Machine-learning estimates (not calculations)

ML-r²SCAN+rVV10 with HSE06 band edges run on TiS2 [P-3m1], interstitial H (remark: further charges may be stable) finished: transition level above valence band (+1/0) = 0.60 eV